Values estimated by a neural network for possibly hypothetical materials (not first-principles results)

Within ML-r2SCAN, rhombohedral LaY3 intermetallic (space group #166) is found to have an estimated energy gap of 0.00 eV.
tetragonal holmium magnesium molybdenum oxide Ho4Mg9Mo3O24 (space group #128) was studied in ML-r2SCAN+rVV10 (remark: 4f levels left out), where its estimated energy gap equals 2.28 eV.
Within ML-r2SCAN, monoclinic AgGeHf2Si6Ti2 (space group #6) is found to have an estimated energy gap of 0.00 eV.
Al2Ge2O7 (space group P21/c) was studied in ML-r2SCANh, where its estimated energy gap equals 5.34 eV.
Within ML-r2SCAN, tetragonal CuGeLaN (space group #129) is found to have an estimated energy gap of 0.00 eV.
Within ML-r2SCAN, orthorhombic LaSn2Ag intermetallic (space group #63) is found to have an estimated energy gap of 0.00 eV.
tetragonal Ta5VAu2 intermetallic (space group #115) was studied in ML-r2SCAN, where its estimated energy gap equals 0.00 eV.
rhombohedral Ba2Ca6ZnGa intermetallic (space group #166) was studied in ML-r2SCAN, where its estimated energy gap equals 0.00 eV.
triclinic lead beryllium telluride Pb15BeTe24 (space group #1) was studied in ML-r2SCAN+rVV10, where its estimated energy gap equals 0.46 eV.
Within ML-r2SCAN+rVV10, tetragonal iridium scandium telluride IrScTe2 (space group #115) is found to have an estimated energy gap of 0.00 eV.
Within ML-r2SCAN, orthorhombic ScMgZn6 intermetallic (space group #38) is found to have an estimated energy gap of 0.00 eV.
tetragonal strontium iridium palladium germanide SrIrPdGe2 (space group #129) was studied in ML-r2SCAN, where its estimated energy gap equals 0.00 eV.